Machine-learning estimates, not calculations

cubic HfO$_2$(111)/RbYS$_2$(10-14) junction | ML-estimated r²SCAN+rVV10 | work of separation: 0.8 J m⁻²
ZrTe$_3$(001)/TiAl$_3$(101) junction | ML-estimated r²SCAN+rVV10 | work of separation: 1.3 J m⁻²
MgAu(111)/hexagonal ZnS(0001)B junction | ML-estimated r²SCAN+rVV10 (remark: this method failed a lab check: work of separation) | work of separation: 1.4 J m⁻²
TaN(10-10) (P-6m2)/LaRh(010) junction | ML-estimated r²SCAN+rVV10 | work of separation: 2 J m⁻²
SrPd$_5$(10-10)/SrSn(010) junction | ML-estimated r²SCAN+rVV10 | work of separation: 2.3 J m⁻²
P4/mmm MnPd(110) on Fm-3m TiN(100) | ML-estimated r²SCAN+rVV10 | work of separation: 1.8 J m⁻²
R-3 YI3(0001) on Fm-3m Ar(111) | ML-estimated r²SCAN+rVV10 | work of separation: 0.1 J m⁻²
R-3m TlErS2(0001) on C2/m Zn2V2O7(110) | ML-estimated r²SCAN+rVV10 | work of separation: 0.3 J m⁻²
ZrGe(010)/Nb$_5$Ge$_3$(110) junction | ML-estimated r²SCAN+rVV10 | work of separation: 3.1 J m⁻²
Ti$_2$N(110)/ZnO(10-10) junction | ML-estimated r²SCAN+rVV10 (remark: this method failed a lab check: work of separation) | work of separation: 3 J m⁻²
Pd(111) in contact with V-ended V$_3$Si(111) (A15 type) | ML-estimated r²SCAN+rVV10 (remark: this method has passed no lab check, and failed one on pairs that react) | work of separation: 4.6 J m⁻²
I-42m V3S(110) on C2/m HgCdO2(100) | ML-estimated r²SCAN+rVV10 (remark: this method failed a lab check: work of separation) | work of separation: 2.9 J m⁻²
C2/c LaNbO4(22-1) on R-3m CdCl2(0001) | ML-estimated r²SCAN+rVV10 | work of separation: 0.5 J m⁻²
Ti$_6$O(0001)/HfSi$_2$(010) junction | ML-estimated r²SCAN+rVV10 | work of separation: 5.2 J m⁻²
Gd$_2$BiO$_2$(001)/AgAlSe$_2$(101) junction | ML-estimated r²SCAN+rVV10 (remark: this method failed a lab check: work of separation) | work of separation: 1.9 J m⁻²
Y$_3$Ge$_4$(001)/Co$_2$Si(101) junction | ML-estimated r²SCAN+rVV10 | work of separation: 3.2 J m⁻²